Approximate values: calculated results with some random noise added.

The approximate r2SCAN+rVV10 with HSE06 band edges number for the n-SBH of Mo(110) on ScPO4(100) (zircon structure) is 2.07 eV.
For V_S–V_S in 2H-MoS₂ (P6₃/mmc) (remark: v_S–v_S(-2) may not be converged), the approximate HSE06 metastable (1-/2-) double acceptor level below the conduction band is 0.24 eV.
The approximate r2SCAN+rVV10 with HSE06 band edges p-SBH for a Cu(100)/SrWO₄(001) Schottky contact (remark: this method failed a lab check: a barrier's change between two metals on one substrate) is about 4.7 eV.
For a bilayer with Mo₀.₅W₀.₅Te₂ on top of InSe (remark: this method failed a lab check: barrier for holes), approximate r2SCAN+rVV10 with HSE06 band edges gives the band offset VBM(InSe) − VBM(Mo₀.₅W₀.₅Te₂) as about -1.22 eV.
For a bilayer with PtSe₂ on top of ZrNI (remark: this method failed a lab check: barrier for holes), approximate r2SCAN+rVV10 with HSE06 band edges gives the band offset VBM(ZrNI) − VBM(PtSe₂) as 0.67 eV.
Modelling N_As at the Al₀.₂₅Ga₀.₇₅As/GaAs(001) interface (1.56×10¹⁴/cm²) with approximate r2SCAN, one finds that the dopant energy on the As sublattice deep inside Al₀.₂₅Ga₀.₇₅As, relative to the primary interface site is about 0.03 eV.
The predicted band offset VBM(In₀.₅Al₀.₅As) − VBM(InP) for the interface of In0.5Al0.5As on InP(001), using approximate HSE06, is about 0.24 eV.
Checked the approximate PBE0 (0/2-) transition level above the valence band for Ti_Zr–Ca_Zr in monoclinic ZrO₂ (P2₁/c) (remark: the host may rearrange around Ca_Zr–Ti_Zr(0)) and got about 2.0 eV.
Our approximate r2SCAN estimate of the band offset CBM(In₀.₂₅Ga₀.₇₅N) − CBM(GaN) for the In₀.₂₅Ga₀.₇₅N/GaN(0001) heterojunction is -0.60 eV.
The impurity segregation energy (interface minus bulk In₀.₂₅Ga₀.₇₅As) obtained with approximate HSE06 for N_As at the In₀.₂₅Ga₀.₇₅As/GaAs(001) interface (1.56×10¹⁴/cm²) is about 0.07 eV.
We consider a vacancy of Al next to a vacancy of O in rhombohedral LaAlO3 (R-3c) (remark: the host may rearrange around v_Al–v_O(+1)), for which the approximate PBE0 (1+/1-) transition level above the valence band is about 1.3 eV.
In this work, the band offset CBM(HfS₂) − CBM(BiClTe) for a bilayer with HfS₂ on top of BiClTe at the approximate r2SCAN+rVV10 with HSE06 band edges level is about -0.30 eV.
[approximate HSE06] The pairing energy (Fermi level in the middle of the gap, energy cost of separating the pair) for Hᵢ–Cl_O in beta-Ga₂O₃ (C2/m) is -0.3 eV.
The approximate r2SCAN+rVV10 with HSE06 band edges result for the band offset CBM(Cu₂HgGeS₄) − CBM(RbSmO₂) of a film of Cu₂HgGeS₄(110) on RbSmO₂(101̄4) (remark: 4f levels left out) is about -2.5 eV.
When hafnium hopping between interstitial positions in rhombohedral Al₂O₃ (R3̄c, corundum, doubly positive) is treated with approximate HSE06, the migration barrier Em in the [0 0 1] direction is about 2.75 eV.
For a system consisting of Ga- or In-site B at the In₀.₂₅Ga₀.₇₅As-on-GaAs(001) interface (0.78×10¹⁴/cm²), the approximate r2SCAN change in the band discontinuities ΔEv and ΔEc (In₀.₂₅Ga₀.₇₅As minus GaAs) is about 0.0 eV.
According to approximate r2SCAN, the impurity segregation energy (interface minus bulk InP) for Ga- or In-site Al at the In₀.₅Ga₀.₅As-on-InP(001) interface (0.72×10¹⁴/cm²) equals 0.0 eV.
Based on approximate r2SCAN, the work of separation with slabs frozen at the interface geometry for Pd₃Y on a-SiO₂ (remark: a learned potential made the glass) is estimated at 1.40 J m-2.
